Estimates for ideal, clean interfaces

film of Fe3O4(110) [Fd-3m] on BAs(110) [F-43m]
functional: ML-r2SCAN+rVV10
remark: this method failed a lab check: work of separation
work of separation: 1.4 J m⁻²

film of Ru4Si3(001) [Pnma] on ZnGeN2(010) [Pna21]
functional: ML-r2SCAN+rVV10
remark: this method failed a lab check: work of separation
work of separation: 2.67 J m⁻²

Cc Cu2SiS3(010) on P-3m1 SrZn2As2(0001)
functional: ML-r2SCAN+rVV10
work of separation: 0.63 J m⁻²

film of Zn(10-10) [P63/mmc] on V2O5(001) [P21/m]
functional: ML-r2SCAN+rVV10
remark: this method failed a lab check: work of separation
work of separation: 0.97 J m⁻²

film of Co2MnSn(100) [Fm-3m] on ZrCoBi(100) [F-43m]
functional: ML-r2SCAN+rVV10
remark: this method failed a lab check: work of separation
work of separation: 3.5 J m⁻²

Al3Sc(111) on MnP-structured PtSi(011)
functional: ML-r2SCAN+rVV10
remark: this method has passed no lab check, and failed one on pairs that react
work of separation: 2.53 J m⁻²

Cmcm YSi(010) on P-3m1 Ag2F(01-11)
functional: ML-r2SCAN+rVV10
work of separation: 2.62 J m⁻²

film of Zr(10-10) [P63/mmc] on NiSi2(111) [Fm-3m]
functional: ML-r2SCAN+rVV10
work of separation: 3.66 J m⁻²